Estimated by a model fitted to DFT

theta-alumina, C incorporated on the O sublattice paired with Li incorporated on the Al sublattice by ML-HSE06 (remark: shallow levels aren't counted) → (3+/2+) charge transition level below the CBM 4.83 eV
zinc blende indium phosphide, F incorporated on the P sublattice paired with H at an interstitial site by ML-HSE06 (remark: shallow levels aren't counted) → (3+/1+) charge transition level below the CBM 1.1 eV
zinc blende GeSi, Au incorporated on the Ge sublattice paired with H at an interstitial site, an ordered alloy by surrogate HSE06 (remark: shallow levels aren't counted) → (0/1−) charge transition level below the CBM 0.54 eV
wurtzite gallium nitride (P63mc), Mn incorporated on the Ga sublattice paired with S incorporated on the N sublattice by ML-predicted HSE06 (remark: shallow levels aren't counted) → (1+/0) charge transition level below the CBM 1.98 eV
4H-silicon carbide, Bi incorporated on the C sublattice paired with O at an interstitial site by estimated HSE06 (remark: shallow levels aren't counted) → (1+/1−) charge transition level below the CBM 1.36 eV
monoclinic zirconia (P21/c), Mn incorporated on the Zr sublattice paired with F at an interstitial site by ML-HSE06 (remark: shallow levels aren't counted) → (0/1−) charge transition level below the CBM 3.61 eV
o-hafnium oxide (Pca21), La incorporated on the Hf sublattice paired with N at an interstitial site by ML-estimated HSE06 (remark: shallow levels aren't counted) → (0/2−) charge transition level below the CBM 3.3 eV
carbon (Fd-3m), Li–vacancy pair by ML-estimated HSE06 (remark: shallow levels aren't counted) → (1+/0) charge transition level below the CBM 4.54 eV
zinc blende gallium arsenide, Cl incorporated on the As sublattice paired with Si incorporated on the Ga sublattice by estimated HSE06 (remark: shallow levels aren't counted) → (1+/1−) charge transition level below the CBM 0.12 eV
2H-tungsten diselenide, Si incorporated on the W sublattice paired with Ti incorporated on the W sublattice by ML-estimated HSE06 (remark: shallow levels aren't counted) → (1−/2−) charge transition level below the CBM 0.78 eV
α-beryllium oxide, Sc incorporated on the Be sublattice paired with W incorporated on the Be sublattice by ML-predicted HSE06 (remark: shallow levels aren't counted) → (1+/0) charge transition level below the CBM 2.76 eV
silicon-I, substitutional Au atom paired with Cl at an interstitial site by ML-predicted HSE06 (remark: shallow levels aren't counted) → (2+/1+) charge transition level below the CBM 1.13 eV
hexagonal germanium dioxide, Mo incorporated on the Ge sublattice paired with Na incorporated on the Ge sublattice by surrogate HSE06 (remark: shallow levels aren't counted) → (0/1−) charge transition level below the CBM 2.98 eV
B3 aluminum arsenide, K incorporated on the Al sublattice paired with K incorporated on the Al sublattice by estimated HSE06 (remark: shallow levels aren't counted) → (2−/3−) charge transition level below the CBM 0.53 eV
rock salt magnesium oxide, Cl incorporated on the O sublattice paired with Sb incorporated on the Mg sublattice by surrogate HSE06 (remark: shallow levels aren't counted) → (4+/2+) charge transition level below the CBM 4.15 eV
2H-tungsten disulfide, Si incorporated on the S sublattice paired with N at an interstitial site by ML-predicted HSE06 (remark: shallow levels aren't counted) → (0/1−) charge transition level below the CBM 0.71 eV